# Neural-network predictions

CaNiSiO₅ (C2/c, #15); ML-r2SCAN+U shifted to the HSE06 gap; estimated energy difference ΔE (absorption onset minus band gap) 0.169 eV